Output of a DFT surrogate for real and hypothetical materials (not calculations):

[ML-r2SCAN meta-GGA] a-SiO2/a-HfO2 interface with Po–Pr oxide interlayer (cation ratio 75:25) (remark: a learned potential made the glass; this method failed a lab check; the HfO2 is largely crystalline): ΔV_T = -0.80 V